A fitted model's guesses for known or invented materials (not simulated directly).

| formula | symmetry | functional | interband ε2 (1.5 eV) |
|---|---|---|---|
| NbCoSi3 | Cmmm | ML-DFT-r2SCAN | 20.7 |
| LuZr3BPdC2 | P4 | ML-DFT-r2SCAN | 18.5 |
| BaAl2Si2 | I4/mmm | ML-DFT-r2SCAN | 10.9 |
| Ca2Pd6Fe | P4/mmm | ML-DFT-r2SCAN | 26.4 |